Estimates, from a fitted model

Columns: ML-estimated characteristic Debye temperature [K]; ML-estimated volume per atom [Å³]
PtRhAs$_3$: 330, 17.00
B$_{1.44}$Te$_{1.56}$W$_5$ [#140]: 277, 15.80
Al$_{0.1}$B$_{0.9}$P: 876, 12.64
SrSnS$_3$: 286, 23.0
MgSn: 224, 24.3
Al0.1Ga0.9Cu0.4Te2 [Pbcm]: 203, 29.1
LiSb: 217, 22.5
GeI$_3$: 102, 41.5